Estimates, from a fitted model

For each compound: ML-estimated energy gap [eV]; ML-estimated room-temperature thermal conductivity [W/(m K)]; ML-estimated Debye temperature Θ_D [K]
Pr$_3$Br$_3$SO$_6$ (P6$_3$/m) | 4.9 1.30 280
Tl$_{0.85}$Na$_{0.15}$TaS$_3$ (thallium sodium tantalum sulfide) | 1.1 0.69 188
BaReWS$_5$ (barium rhenium tungsten sulfide) | 1.1 1.50 218
CuAl$_{0.9}$In$_{0.1}$Te$_2$ (copper aluminum indium telluride) | 1.9 3.61 225
NaEr(SbO$_3$)$_2$ | 3.3 1.89 391
Sb$_7$Cl$_{11}$O$_5$ | 3.5 0.89 178
LuMnPO | 0.9 4.17 293
Er$_3$InS$_6$ (erbium indium sulfide) | 2.2 1.65 265
CdBi$_4$Mg$_2$S$_9$ (cadmium bismuth magnesium sulfide) | 1.3 0.78 226
Cs2Nd2Mn3Se10 | 1.1 0.77 166
CoBSe3 | 1.1 4.91 248
TlAgS$_3$ (thallium silver sulfide) | 1.7 0.60 170
H$_7$Si$_5$S | 3.3 6.3 292
InKO$_4$Sn | 3.4 4.45 381
Sr$_2$Bi$_{0.4}$Tm$_{0.6}$InS$_5$ | 2.4 0.72 255
Na$_3$Ca$_3$Al$_2$As$_5$ (sodium calcium aluminum arsenide) | 1.6 1.98 299
Ga1.39Sb0.61Se0.3 | 0.66 4.46 255
Lu$_{0.75}$Yb$_{0.25}$VO$_4$ (lutetium ytterbium vanadium oxide) | 3.6 5.2 411
Tm$_2$CuCr$_4$O$_{10}$ (thulium copper chromium oxide) | 2.0 3.45 521
Cu1.001Ga0.7456Al3.6404Se8.613 | 2.1 1.87 255
Xe$_{0.99}$Ta$_{0.01}$ | 8.8 2.48 63.8
Ni$_2$LuPO$_6$ | 4.2 4.16 489
MnTe1.92S0.08 | 0.78 1.46 210
Ge$_{0.27}$Sn$_{0.73}$S | 1.3 0.92 229